| crystal | space group | functional | optical absorption edge at 10 μm⁻¹ (direct transitions only) [eV] |
|---|---|---|---|
| CeCuMgS3 | #11 | ML-r2SCAN shifted to the HSE06 gap | 2.74 |
| KTeF5 | #15 | ML-r2SCAN shifted to the HSE06 gap | 6.44 |
| C5H18CeClO10 | #2 | ML-r2SCAN+rVV10 shifted to the HSE06 gap | 8.20 |
| MgTa3(SO4)6 | #1 | ML-r2SCAN+U shifted to the HSE06 gap | 1.90 |